Estimates, from a fitted model

ML-estimated static dielectric constant:
MgLaBO4, 14.3
Sr3Nb2CoO9, 31.9
Sr3Mo2O9, 12.8
YClS, 10.2
Be0.8Sr0.2O, 8.3
RuBSbO6, 11.5
Mg3Ta6AgSbS20, 29.6
Ba2FeGe2O7, 9.5
Ba3FeP2O9, 11.3
Eu4ZnO7, 17.9
Rb2TeO4, 7.1
KNb3BaO9, 69
Sr1.99Ba0.01MgGe2O7, 8.6
PbGeSO6, 24.7
Sr2ZnIr2S6O, 11.7
MgSr3V2O9, 16.1
monoclinic ZnAlSiO4(OH) (P2_1/c, No. 14), 7.5
perovskite DyInO3, 15.5
CaNd0.4La0.6GaO4, 19.6
CaMnIrO6, 16.7
Li3WO3N, 6.8
YAuO3, 11.4
PbTi0.3Sn0.7O3, 328
Sr3BiTa3O12, 52
Br5RuTl2, 13.9
Al3F16Rb5Zn, 6.0
Lu4O7, 11.2
R-3c NdGaSe3, 17.9
TlNdV2O7, 14.7
MgTa2Mo2F24, 5.1
DyBiO3, 30.5
Cs3Ce2Br9, 6.9